Ni4InGa2 (Cmmm) by ML-r²SCAN → permittivity at 633 nm (ε1) -6.5
CaMnNiAs2 (I-4m2) by ML-r²SCAN → permittivity at 633 nm (ε1) 2.1
Hf6MoIn5 (P2/m) by ML-r²SCAN → permittivity at 633 nm (ε1) 4.2
Sr2Al3Pd2Pt3 (Pm-3m) by ML-r²SCAN → permittivity at 633 nm (ε1) -7.9